These calculated values have been blurred a little, so none is exact.

Note on Au on Si's site next to Sb on Si's site in diamond cubic Si (Fd-3m): transition level above valence band (0/-1) with approximate DFT (r2SCAN) is about 1.2 eV.
If you need the binding energy (positive if they attract) (Al_Ga(0) + Sn_Ga(+1) → Al_Ga–Sn_Ga(+1)) for Sn incorporated on the Ga sublattice adjacent to Al incorporated on the Ga sublattice (Sn_Ga–Al_Ga) in ZnGaInO4 (P2/m, ordered alloy), approximate PBE0 gives 0.2 eV.
For O replacing N at the interface between Al0.25Ga0.75N and the GaN(0001) substrate (areal density 2.85 × 10¹⁴ cm⁻²), the energy relative to the main interface site (in place of N, in the first atomic layer of Al0.25Ga0.75N) at the approximate DFT (r2SCAN) level of theory is about -0.01 eV.
The predicted binding energy (positive if they attract) (between neutral defects) for Zr on Hf's site next to interstitial Li in monoclinic HfO2 (P21/c) (remark: some electrons of Zr_Hf–Li_i(0) may be the host's own), using approximate hybrid DFT (HSE06), is about 0.17 eV.
The approximate hybrid DFT (HSE06) data give the binding energy (positive if they attract) (between neutral defects) for interstitial H adjacent to a vacant Ga site (H_i–Va_Ga) in ZnGaInO4 (P2/m, ordered alloy) (remark: the host may rearrange around v_Ga–H_i(0); the host may rearrange around v_Ga(0); v_Ga can rearrange into a lower defect) as about 3.33 eV.
Approximate DFT (r2SCAN) puts the free energy of segregation to grain boundaries for the Pd host with In solute at T = 550 K at about -0.15 eV.
What does approximate hybrid DFT (HSE06) give for the migration barrier (within the (0 0 1) plane) of P_i diffusion in WS2 (P63/mmc, bulk 2H, q = -1)? about 2.5 eV.
Density functional theory with approximate DFT (r2SCAN) puts the transition level above valence band (+1/0) for As on Si's site next to B on Si's site in α-quartz SiO2 (P3221) at about -0.09 eV.
According to approximate HSE06+SOC, the shift of the electron barrier for substitutional B on Si site 2 (1 Ti, 1 Ge and 3 Si neighbors) in plane 2 of the amorphous Ti0.50(Si,Ge)0.50/Si0.5Ge0.5 interface (sample 4) equals 0.14 eV.
